PdCo₂ (P3̄m1, no. 164) | ML-vdW-DF-cx | estimated band gap 0.00 eV
P6222 TaGe2(0001) on Pnma Mg2SiO4(100) | ML-r2SCAN+rVV10 with HSE06 band edges (remark: this method failed a lab check) | n-type barrier height 2.93 eV
film of body-centered cubic W (110) on ScRh₃ (111) | ML-r2SCAN+rVV10 (remark: this method failed a lab check) | ideal work of separation 5.42 J/m²
Hf₆CoAs₂ (P6̄2m, no. 189) | ML-r²SCAN (remark: without LO-TO splitting) | highest phonon wavenumber at q = 0 (without LO–TO splitting) 233 cm^-1